Crystal; Space group; System; Functional; Remark; Result
Mg₅Ag₄Zn; #123; -; ML-DFT-r2SCAN; -; G-modulus 29.9 GPa
cobalt-titanium-tungsten-boron glass (76 at.% Co, 11 at.% Ti, 2 at.% W and 11 at.% B); -; -; ML-DFT-r2SCAN; a learned potential made the glass; density 8.37 g cm⁻³
MgSe/CdSeTe (Te fraction 0.625) heterojunction, (001) orientation, at the in-plane lattice constant of InP; -; -; ML-HSE06+SOC; this method failed a lab check; valence band step from the second layer to the first layer -1.74 eV
K2LaPbAg2; Pmc21; -; ML-DFT-HSE06; -; predicted energy gap 0.00 eV
TiV2S4; C2/m; (001) surface; ML-RPBE; -; RPBE adsorption energy of OH -0.48 eV
HgInPSe; R3m; P migration by the vacancy mechanism, charge: 2, path: the easiest; ML-HSE06 on a learned potential's paths; -; E_m 1.30 eV
Ag; -; single phosphorus impurity atom; ML-DFT-r2SCAN; -; solution energy referenced to the solute's elemental chemical potential 0.77 eV
Zn₃Ga; #229; -; ML-r²SCAN, quasi-harmonic to first order; -; α_V/3 at room temperature (r2SCAN) 26.4 ppm/°C
P21/c Sr2B2O5(001) on P4bm Ba2TiSi2O8(110); -; -; ML-r²SCAN+rVV10 with HSE06 band edges; -; valence band step from the substrate to the film 0.68 eV
amorphous Si₂₃.₃La₉.₇Ba₂.₉O₆₄.₁; -; -; ML-r²SCAN with HSE06's shift; "a learned potential made the glass; this method failed a lab check"; predicted optical band gap E_g from the Tauc plot 6.48 eV
Sr2VN3; C2/c; -; ML-DFT-r2SCAN; -; α_V/3 at room temperature 9.7 ppm/°C
CsV₄As₅; #123; -; ML-DFT-r2SCAN; -; B_0 43.0 GPa